{"compound": "intermetallic Mn4Zn5", "space_group": "I4/mmm, tetragonal", "method": "ML-r2SCAN meta-GGA", "absorptive part of the interband relative permittivity at 0.75 eV": 42.5}
{"compound": "sodium barium tin sulfide Na2BaSnS4", "space_group": "I-42m, tetragonal", "method": "ML-r²SCAN+rVV10", "density [g/cm^3]": 3.48}
{"compound": "Sr3Ge2P4", "space_group": "C2/c", "system": "at 300 K", "method": "ML-r²SCAN+rVV10", "phonon thermal diffusivity [mm²/s]": 2.53}
{"compound": "gallium orthoniobate", "space_group": "P2/c, monoclinic", "method": "ML-r²SCAN+U", "predicted E_g (direct) [eV]": 3.68}
{"compound": "vanadium rhodium carbide VRhC2", "space_group": "R-3m, rhombohedral", "method": "ML-r2SCAN meta-GGA", "Ranganathan–Ostoja-Starzewski anisotropy index": 0.61}
{"compound": "amorphous Zr0.46Al0.2Sn0.19Si0.15O1.9", "method": "ML-r²SCAN with HSE06's shift", "remark": "a learned potential made the glass; this method failed a lab check", "refractive index (633 nm)": 1.963}
{"compound": "La3Cu", "space_group": "Cmcm", "method": "ML-r2SCAN meta-GGA", "T_MF [K]": 49}
{"compound": "Te2Se3", "space_group": "I4/mmm, tetragonal", "method": "ML-r²SCAN+rVV10", "cohesive energy [eV/atom]": 2.41}
{"compound": "Ba2NbMoN5", "space_group": "Cmc21", "method": "ML-r2SCAN meta-GGA", "electron m* (∥ c) [m_0]": 3.4}
{"compound": "cesium potassium calcium antimonide CsKCa2Sb2", "space_group": "P4mm, tetragonal", "method": "ML-r²SCAN+rVV10", "basal-plane hole effective mass [m_0]": 3.4}
{"compound": "scandium technetium gold silicide Sc2Tc3AuSi4", "space_group": "P-4m2, tetragonal", "method": "ML-r2SCAN meta-GGA", "bandgap calculated with spin–orbit coupling (SOC) [eV]": 0.00}
{"compound": "lanthanum platinum arsenide La2PtAs", "space_group": "Cmcm, orthorhombic", "method": "ML-r²SCAN+rVV10", "solar absorptance at zero transmittance [%]": 58.4}